Q: What does ML-r²SCAN+rVV10 shifted to the HSE06 gap give for Ag1 Cs1 Li1 Na1 Te2 in P1̄, #2?
A: The direct absorption onset at α = 10 μm⁻¹ is 3.18 eV.

Q: What does ML-r²SCAN+rVV10 shifted to the HSE06 gap give for Br8 Sn1 Tl6 in Fm3̄m, #225?
A: The direct absorption onset at α = 10 μm⁻¹ is 3.57 eV.

Task: estimate the ML-r²SCAN+U shifted to the HSE06 gap result for Rb2Y2B2TeO10 in P21/c.
Answer: direct absorption onset at α = 10 μm⁻¹ 6.13 eV

Task: estimate the ML-r²SCAN+rVV10 shifted to the HSE06 gap result for S4 Sn1 Sr2 in P2₁/c, #14.
Answer: direct absorption onset at α = 10 μm⁻¹ 3.67 eV

Task: estimate the ML-r²SCAN shifted to the HSE06 gap result for strontium magnesium pyrophosphate in P2₁/c, #14.
Answer: direct absorption onset at α = 10 μm⁻¹ 8.94 eV

Q: What does ML-r²SCAN+rVV10 shifted to the HSE06 gap give for Ag2 Cr2 Ni1 S6 in C2/m, #12?
A: The direct absorption onset at α = 10 μm⁻¹ is 1.60 eV.

Q: What does ML-r²SCAN shifted to the HSE06 gap give for F11 Hf2 La1 in Ibam, #72?
A: The direct absorption onset at α = 10 μm⁻¹ is 9.53 eV.

Task: estimate the ML-r²SCAN+rVV10 shifted to the HSE06 gap result for C22H36FeN6O12 in P-1.
Answer: direct absorption onset at α = 10 μm⁻¹ 4.03 eV

Task: estimate the ML-r²SCAN+rVV10 shifted to the HSE06 gap result for GaNa2PuCl6 in R3.
Answer: direct absorption onset at α = 10 μm⁻¹ 5.53 eV

Q: What does ML-r²SCAN shifted to the HSE06 gap give for copper(II) tantalate in Imm2, #44?
A: The direct absorption onset at α = 10 μm⁻¹ is 4.07 eV.

Task: estimate the ML-r²SCAN shifted to the HSE06 gap result for Bi2 Ge1 O5 in C2/m, #12.
Answer: direct absorption onset at α = 10 μm⁻¹ 4.52 eV

Task: estimate the ML-r²SCAN+U shifted to the HSE06 gap result for Na3 O6 Te2 Tl1 in P3̄, #147.
Answer: direct absorption onset at α = 10 μm⁻¹ 4.17 eV